Formula; Space group; Case; Functional; Remark; Result
Fe3Si on diamond(001); -; -; ML-r²SCAN with HSE06 band edges; this method failed a lab check; n-type Schottky barrier height 4.2 eV
W; Im-3m; dilute O solute; ML-r2SCAN meta-GGA; -; E_sol relative to the pure solute element 1.2 eV
Na(110)/ZnAl2O4(001); -; -; ML-r²SCAN+rVV10 with HSE06 band edges; -; n-type Schottky barrier height 1.2 eV
Ba12Dy2Ga12Si9Au3; Pmm2, orthorhombic; -; ML-r2SCAN meta-GGA; -; incompressibility 47 GPa
C14H20ClRhBr2S; P-1; -; ML-r²SCAN+rVV10; -; mh 15 mₑ
Hf2Pd/3C-SiC(110) Schottky junction; -; -; ML-r²SCAN with HSE06 band edges; this method failed a lab check; n-type Schottky barrier height 0.4 eV
Hg3O2I2; R-3m, rhombohedral; -; ML-r2SCAN meta-GGA; -; r2SCAN high-frequency relative permittivity 6.5
LaTiCdAs2; Cmme, orthorhombic; -; ML-r2SCAN meta-GGA; -; estimated energy gap 0.0 eV
Mn2IrNiB3 (112); Cmcm, orthorhombic; -; ML-r2SCAN meta-GGA; -; WF 4.9 eV
YbW6Se8 (10-11); R-3, rhombohedral; -; ML-r2SCAN meta-GGA; -; r²SCAN ΔE_ads(H) 0.1 eV
Sr2Al2Po5; P-3m1; -; ML-HSE06 hybrid DFT; -; estimated energy gap 0.3 eV
GeSe3; Cmce; Ge on Se's site, in the growth that favours it most; ML-r²SCAN+rVV10 with HSE06 band edges; further charges may be stable; midgap formation energy 1.3 eV